Compound; Space group; Functional; Vibrational contribution to the free energy at 1000 K [meV per atom]
rhombohedral LiYBaTe2S; R-3m; ML-r²SCAN+rVV10; -442
orthorhombic CoBaOF4; Fdd2; ML-r²SCAN+U; -304
rhombohedral BeZn7TeSe7; R3m; ML-r2SCAN; -405
rhombohedral Ti4F3N; R-3m; ML-r2SCAN; -241
trigonal Mo2CrInO8; P-3m1; ML-r²SCAN+U; -254
monoclinic Co2MgS4; P21/c; ML-r2SCAN; -273
Sc2ZnS4; Fd-3m; ML-r²SCAN+rVV10; -318
hexagonal RuSrO3; P63/mmc; ML-r2SCAN; -263
triclinic BaSi2O5; P-1; ML-r2SCAN; -175
monoclinic ZrHf2Ba3N6; C2/m; ML-r2SCAN; -308
cubic RhLi2Ge; F-43m; ML-r2SCAN; -297
CuAu2Al2; P4/nmm; ML-r2SCAN; -433
Ca3SnF8; I4/mmm; ML-r2SCAN; -308
triclinic Zn2NaSb2P; P-1; ML-r2SCAN; -452
monoclinic ScAlLa2O6; P21/c; ML-r2SCAN; -225
monoclinic ordered Zn2Mo0.5W0.5O5; P21/c; ML-r²SCAN+rVV10; -240
VFeAuO4; P41212; ML-r²SCAN+U; -249
Sc4Bi3Te; Pm-3m; ML-r2SCAN; -466
trigonal U2AcK3O9; P-3m1; ML-r2SCAN; -331
monoclinic TiLaPO2; C2/m; ML-r2SCAN; -270
Li2Re(SH)6; P21/c; ML-r2SCAN; -151
Zn2Zr3Se8; P1; ML-r²SCAN+U; -430
monoclinic MgRb2SrF6; P21/c; ML-r2SCAN; -364
tetragonal ScNi2Zr2; P42/mnm; ML-r2SCAN; -410
orthorhombic NaTeCN; Pnma; ML-r2SCAN; -335
rhombohedral ZnSrSi5N8; R3c; ML-r2SCAN; -111
cubic PdBr2; Pa-3; ML-r2SCAN; -487
cubic ZrB12; Fm-3m; ML-r2SCAN; -48
Ba2ZnCaTe4; P2/m; ML-r²SCAN+rVV10; -543
monoclinic Na2TeCl6; P21/c; ML-r²SCAN+rVV10; -448
orthorhombic Ba2SiSe4; Ama2; ML-r²SCAN+rVV10; -468
cubic Fr2KSbH28C18Br8; Fm-3m; ML-r²SCAN+rVV10; -38